Surrogate-model predictions

ceria(110) on scandium(III) sulfide (001) by ML-predicted r2SCAN+rVV10 => work of separation 1.09 J/m²
titanium carbide (100) on copper diselenide (001) by ML-predicted r2SCAN+rVV10 => work of separation 1.1 J/m²
Ti$_3$AlC(100) on platinum(100) by ML-predicted r2SCAN+rVV10 => work of separation 5.41 J/m²
LiPd(10$\bar{1}$0) on TiRu(100) by ML-predicted r2SCAN+rVV10 => work of separation 3.9 J/m²
cobalt disilicide (111) on zinc oxide (0001)B by ML-predicted r2SCAN+rVV10 (remark: this method failed a lab check: work of separation) => work of separation 2.39 J/m²
tantalum disulfide (0001) on InGaO$_3$(10$\bar{1}$0) by ML-predicted r2SCAN+rVV10 (remark: this method failed a lab check: work of separation) => work of separation 0.38 J/m²
LaMg$_3$(110) on cobalt distannide (101) by ML-predicted r2SCAN+rVV10 => work of separation 2.03 J/m²
pentaniobium trisilicide (100) on zirconium disilicide (010) by ML-predicted r2SCAN+rVV10 => work of separation 4.37 J/m²
I41/amd NbBO4(100) on Immm Rb2PtS2(011) by ML-predicted r2SCAN+rVV10 => work of separation 0.54 J/m²
silver(111)/barium sulfate (100) (baryte type) by ML-predicted r2SCAN+rVV10 (remark: this method failed a lab check: a work of adhesion's change between two substrates) => work of separation 0.42 J/m²
dirhodium phosphide (111) on Ca$_2$ZnN$_2$(110) by ML-predicted r2SCAN+rVV10 (remark: this method failed a lab check: work of separation) => work of separation 1.77 J/m²
Cmcm InBr(110) on R-3c PrAlO3(11-20) by ML-predicted r2SCAN+rVV10 => work of separation 0.64 J/m²